Rough figures, taken from calculations and perturbed at random.

For the band offset shift (In₀.₅Ga₀.₅P − GaAs) for a substitutional Sb impurity (As or P site) at the In₀.₅Ga₀.₅P/GaAs(001) interface (sheet concentration of 0.78×10¹⁴ atoms/cm²), the approximate DFT-r2SCAN value is -0.02 eV.
For a system consisting of Ga on Al's site next to interstitial H in alpha-Al2O3 (R-3c), the approximate PBE0 (+1/-1) thermodynamic transition level above the valence band edge is 5.30 eV.
Method: approximate HSE06 + spin-orbit coupling; property: Φ_Bn shift; structure: the Ga-on-Ge defect in atomic layer 4 (site 4, next to 2 Ge and 2 Si atoms) of the Si₀.₅Ge₀.₅/amorphous Ti₀.₅₀(Si,Ge)0.50 junction, sample 1; value: about 0.98 eV.
Applied to a zinc antisite on the gallium site paired with a gallium vacancy (Zn_Ga–V_Ga) in monoclinic InGaZnO₄ (indium gallium zinc oxide) (P2/m, modeled as an ordered alloy) (remark: the host may rearrange around Zn_Ga–v_Ga(0); the host may rearrange around v_Ga(0); v_Ga can rearrange into a lower defect), approximate DFT-HSE06 gives the binding energy E_b (neutral defects, energy cost of separating the pair) as 1.2 eV.
As for a germanium substitutional on lanthanum paired with an oxygen vacancy (Ge_La–V_O) in hexagonal lanthanum sesquioxide, the (+1/-1) thermodynamic transition level above the valence band edge with approximate DFT-r2SCAN comes out at 3.3 eV.
Density functional theory with approximate DFT-HSE06 puts the binding energy E_b (neutral defects, energy cost of separating the pair) for a nitrogen substitutional on oxygen paired with a niobium substitutional on hafnium (N_O–Nb_Hf) in baddeleyite-type hafnium(IV) oxide at 3.00 eV.
Property: highest transition-state energy among solute hops; system: C migration by the vacancy mechanism in TiO2 (I41/amd, anatase, on O's site, paired with a vacancy of O, charge 0); approximate DFT-r2SCAN value: 1.1 eV.
Approximate r2SCAN+rVV10 with HSE06 band edges band offset CBM(CdTe) − CBM(Cu₂HgSiS₄) for CdTe(100) (F-43m) deposited on Cu₂HgSiS₄(110) (Pmn2₁): about -0.15 eV.
Within approximate r2SCAN+rVV10, the unrelaxed work of separation W_sep for monolayer ZrS2 on ZrSiTe comes to about 0.19 J m-2.
Here the energy of segregation from the bulk for sample 7 of the contact of amorphous Ti₀.₅₀Si₀.₅₀ on silicon with Si replaced by Sb at plane 3, site 1 (4 Si neighbours) is given by approximate r2SCAN (VASP, relaxed, force limit: 0.01, spin orbit: False) as about 0.06 eV.
Going by approximate r2SCAN+rVV10 with HSE06 band edges, the band offset VBM(InSe) − VBM(Mo₀.₅W₀.₅Te₂) for a bilayer with W₀.₅Mo₀.₅Te₂ on top of InSe (remark: this method failed a lab check: barrier for holes) should be about -1.40 eV.
